# Neural-network predictions for known or invented materials (not calculations)

1. Bi2TiO5 in Cmc21, no. 36: ML-HSEsol estimated energy gap 3.90 eV
2. IrGeP in Pmn21, no. 31: ML-HSE06 clamped-ion dielectric permittivity ε(∞) 17.2
3. a-P0.51La0.32Sn0.13Zn0.04O2.055: ML-r2SCAN+rVV10 (remark: a learned potential made the glass) formation energy -2.83 eV/atom
4. NaMn(SCN)3·3H2O in P-3, no. 147, T = 300 K: ML-r2SCAN+rVV10 lattice thermal conductivity without isotope scattering 1.13 W m⁻¹ K⁻¹
5. Fe5Al24 in I-43m, no. 217, (110) surface plane: ML-r2SCAN surface energy γ 1.41 J/m^2
6. MgPd6In5 in Immm, no. 71: ML-r2SCAN E_f -0.61 eV/atom
7. MgS0.75Te0.25/In0.875Ga0.125P heterojunction on InP(001): ML-HSE06 + SOC (remark: this method failed a lab check) electron barrier from MgS0.75Te0.25 into In0.875Ga0.125P -0.91 eV
8. GdCoSe3 in Pnma, no. 62, (100) surface plane: ML-r2SCAN+U surface energy γ 0.67 J/m^2
9. Ba2ScNbO6 in I4/m, no. 87: ML-r2SCAN and HSE06 total (electronic + ionic) dielectric constant 44.8
10. Pt5H6N2O4 in P-1, no. 2: ML-r2SCAN+rVV10 estimated energy gap 0.58 eV
11. Sr3EuO4 in R-3m: ML-r2SCAN+rVV10 bulk elastic modulus 100 GPa
12. Nb13Cu2B6C in P-31m: ML-r2SCAN ρ(300 K) 84 uOhm cm